Machine-learning estimates, not calculations

| compound | case | method | remark | result |
|---|---|---|---|---|
| wurtzite BeO | Cd_Be-Fe_i pair | surrogate HSE06 | shallow levels aren't counted | E_C − ε(-1/-2) 1.37 eV |
| CaF2 | mobile interstitial Co carrying total charge 0, fluorite-type | ML-predicted HSE06 | - | energy barrier for diffusion (excluding formation) 1.05 eV |
| monoclinic HfO2 | Co_i defect paired with Si occupying one Hf site at nearest-neighbour distance | ML-predicted HSE06 | shallow levels aren't counted | location of ε(+3/+2) above the valence band edge 1.54 eV |
| Hf0.5Zr0.5O2 in hafnia's polar orthorhombic form, with Hf and Zr in alternate (001) planes | first-neighbour pair formed by Ti occupying one Hf site and B on the Hf sublattice | ML-predicted HSE06 | - | stabilization energy of the pair in B_Hf(-1) + Ti_Hf(-2) → B_Hf–Ti_Hf(-3) 0.13 eV |
| 3C-GaP | Se-on-P substitution directly beside the Na_Ga substitutional defect | ML-estimated HSE06 | shallow levels aren't counted | transition level below conduction band (0/-1) 1.99 eV |
| ZnTe | mobile interstitial Si in charge state 0, zinc-blende | ML-predicted r2SCAN | - | migration energy 0.52 eV |
| monoclinic Ga2O3 | complex of molybdenum at a gallium site and titanium replacing a gallium atom | estimated HSE06 | - | complex binding energy for total charge +3 -0.69 eV |
| hafnon, HfSiO4 | nearest-neighbour pair of one N atom in place of a host O atom and a single Mg atom replacing Si | ML-estimated HSE06 | - | equilibrium binding energy at the conduction band's bottom -1.54 eV |
| zinc-blende InP | Zr interstitial in the +2 charge state | ML-r2SCAN | - | energy barrier for diffusion (excluding formation) 1.55 eV |
| α-quartz SiO2 | single Y atom replacing Si directly beside a single N atom replacing O | ML-estimated HSE06 | - | equilibrium binding energy at mid-gap -0.07 eV |
| bulk 2H-WSe2 | As_Se-Be_W complex | ML-estimated HSE06 | shallow levels aren't counted | ε(-2/-3) referenced to the valence band edge 1.25 eV |
| β-Si3N4 | Li on Si's site next to Ti on Si's site | ML-estimated HSE06 | - | pair binding energy for a Fermi level at the valence band's top 0.52 eV |
| monoclinic ZrO2 | W at a Zr site beside a Ti_Zr substitution | estimated HSE06 | - | charge-conserving binding energy for Ti_Zr(-1) + W_Zr(-1) → Ti_Zr–W_Zr(-2) -0.07 eV |
| diamond-cubic Ge | Ba on Ge's site next to Ga on Ge's site | ML-HSE06 | - | binding energy at E_F = the conduction band's bottom 0.21 eV |
| cassiterite (SnO2) | 1NN complex of the Co interstitial with Na occupying one Sn site | surrogate HSE06 | shallow levels aren't counted | E(+1/0) − E_VBM 1.09 eV |
| ZnS | S-site F with an adjacent S vacancy with charge +3, zinc-blende | ML-estimated r2SCAN | - | migration energy 1.74 eV |